Output of a DFT surrogate for real and hypothetical materials (not calculations):

YB12/Cd2SeTe(110) Schottky contact; ML-r2SCAN with HSE06 band edges (remark: this method failed a lab check); n-type barrier height -0.20 eV
Pt15Sc12Mg8Y2 (P4/mmm); ML-r2SCAN; shear modulus 40.0 GPa